compound, space group, theory, result
Pd4PtIn, Cmmm, ML-r2SCAN, predicted electronic band gap 0.00 eV
Ca7SrPb6Ti2O24, R32, ML-r2SCAN, r2SCAN electronic dielectric constant 4.86